{"formula": "TlBi2Br5", "sg": "I4/mcm", "case": "Tl and Bi on each other's sites, charge: 0", "xc": "ML-r2SCAN+rVV10", "site-exchange energy for two neighboring atoms [eV]": 0.43}
{"formula": "LiSr3YMg3S8", "sg": "R-3m", "xc": "ML-PBEsol", "estimated energy band gap [eV]": 2.31}
{"formula": "Ru", "sg": "P63/mmc", "case": "dilute Ti solute", "xc": "ML-r²SCAN", "solution energy E_sol (elemental solute reference) [eV]": -1.09}
{"formula": "CaZn₂Br₆·6H₂O", "sg": "C2/m, monoclinic", "xc": "ML-HSE06", "estimated energy band gap [eV]": 5.08}
{"formula": "Ge4Te3S", "sg": "P2/c", "case": "Te and Ge on each other's sites, charge: 0", "xc": "ML-r2SCAN+rVV10", "site-exchange energy for two neighboring atoms [eV]": 1.23}
{"formula": "Ru in the Ni matrix (T = 700 K)", "xc": "ML-r²SCAN", "GB segregation free energy [eV]": -0.23}
{"formula": "Cd₂SeTe(001)–TiSb₂ interface", "xc": "ML-r2SCAN with HSE06 band edges", "remark": "this method failed a lab check", "electron Schottky barrier [eV]": 0.02}
{"formula": "In₀.₃₁₂₅Ga₀.₆₈₇₅As₀.₂₅Sb₀.₇₅–In₀.₅Ga₀.₅As₀.₈₇₅Sb₀.₁₂₅ heterointerface, (001) orientation, at the in-plane lattice constant of Zn₀.₅Cd₀.₅Te", "xc": "ML-HSE06 with spin–orbit coupling", "remark": "this method failed a lab check", "valence band offset ΔEv (positive if lower in the second layer) [eV]": 0.19}
{"formula": "cubic Fe(100)/cubic KBr(100) junction", "xc": "ML-r2SCAN+rVV10", "remark": "this method failed a lab check", "ideal work of separation [J/m²]": 0.35}
{"formula": "RbTlSe₅ (112) surface", "sg": "Cm, monoclinic", "case": "from the bulk band edges", "xc": "ML-HSE06", "VBM depth below vacuum [eV]": 4.90}
{"formula": "SnPo₂O₆", "sg": "Aea2, orthorhombic", "xc": "ML-HSE06", "electronic contribution to the dielectric constant": 5.00}
{"formula": "SrSi₂P₂", "sg": "P4₂mc, tetragonal", "xc": "ML-r²SCAN", "electron effective mass [m₀]": 0.46}
{"formula": "K₂NiCl₂F₂", "sg": "C2/m, monoclinic", "case": "F vacancy (V_F) diffusion, ion charge: -1, path: the easiest", "xc": "ML-r2SCAN+U on a learned potential's paths", "migration energy barrier [eV]": 0.44}
{"formula": "TlICl4", "sg": "C2/c", "xc": "ML-r2SCAN+rVV10", "electron effective mass [m₀]": 1.45}
{"formula": "InAl(PrO₃)₂", "sg": "R3̄, rhombohedral", "xc": "ML-r2SCAN+U and HSE06", "electronic contribution to the dielectric constant": 4.14}
{"formula": "a-Si₀.₆₈W₀.₂₇Al₀.₀₅O₂.₂₄", "xc": "ML-r²SCAN", "remark": "a learned potential made the glass", "static relative permittivity εr": 5.14}
{"formula": "Mg9Ti9Ag12Sn2Pd6", "sg": "Im-3m", "xc": "ML-r²SCAN", "E_form [eV per atom]": -0.27}
{"formula": "Sr2Zr2Si3O12", "sg": "Fmm2", "xc": "ML-r²SCAN", "mh [m₀]": 4.7}
{"formula": "Rb₆ZnS₄", "sg": "P6₃mc, hexagonal", "case": "Rb vacancy (V_Rb) diffusion, ion charge: 1, path: the easiest", "xc": "ML-HSE06 on a learned potential's paths", "migration energy barrier [eV]": 0.38}
{"formula": "Mg₃SnP₂Se₂", "sg": "Pmn2₁, orthorhombic", "case": "temperature: 300", "xc": "ML-r2SCAN+rVV10", "average lattice thermal conductivity κL at 300 K without isotope scattering (Boltzmann transport equation, r2SCAN) [W m-1 K-1]": 12.7}
{"formula": "V3IrZn4", "sg": "Pmmm", "xc": "ML-r²SCAN", "E_form [eV per atom]": -0.19}
{"formula": "HgBe₃O₄", "sg": "Pna2₁, orthorhombic", "xc": "ML-r²SCAN", "average linear thermal expansivity at T = 300 K [×10⁻⁶ K⁻¹]": 6.9}
{"formula": "BeGeN2", "sg": "Pna21", "case": "P on N's site", "xc": "ML-r2SCAN with HSE06 band edges", "remark": "further charges may be stable", "transition level ε(+1/0) measured from the VBM [eV]": 0.93}
{"formula": "a-Se₀.₆₆Ge₀.₂₁Si₀.₀₈Sb₀.₀₅", "xc": "ML-r2SCAN+D3", "remark": "a learned potential made the glass", "estimated E_gap (excl. tail states) [eV]": 1.80}